Compound & Theory & Remark & W$_{sep}$ [J m⁻²] \\
\hline
R-3c AlF3(01-12) on Cmcm InI(111), fit 3 & ML-r²SCAN+rVV10 & this method failed a lab check & 0.33 \\
film of TiSi$_{2}$(001) (Fddd) on YF$_{3}$(010) (Pnma) & ML-r²SCAN+rVV10 & this method failed a lab check & 0.61 \\
film of Au(111) (Fm$\bar{3}$m) on InF$_{3}$(01$\bar{1}$2) (R$\bar{3}$c) & ML-r²SCAN+rVV10 & this method failed a lab check & 0.54 \\
film of Al(110) (Fm$\bar{3}$m) on NbGe$_{2}$(0001) (P6$_{2}$22), lattice match 3 & ML-r²SCAN+rVV10 & this method failed a lab check & 2.66 \\
film of FeP$_{2}$(101) (Pnnm) on Cu(110) (Fm$\bar{3}$m), lattice match 4 & ML-r²SCAN+rVV10 & this method failed a lab check & 2.94 \\
film of ThS$_{2}$(100) (Pnma) on BaTe(100) (Fm$\bar{3}$m) & ML-r²SCAN+rVV10 & this method failed a lab check & 0.48 \\
Pbcn Mo2C(010) on Pna21 ZnSiN2(010) & ML-r²SCAN+rVV10 & this method failed a lab check & 3.82 \\
film of Zr$_{9}$S$_{2}$(110) (I4$_{1}$/amd) on NdS(100) (Fm$\bar{3}$m) & ML-r²SCAN+rVV10 & this method failed a lab check & 1.89 \\